Neural-network predictions for materials that may not exist (not simulated directly):

orthorhombic Na2AlGaTe4 (Pna2_1, orthorhombic) by ML-r2SCAN => ρ 4.15 g cm⁻³
fcc Cu(110) covered by tetragonal Pt2Si(101) by ML-r2SCAN+rVV10 => contact potential difference (CPD) 0.50 eV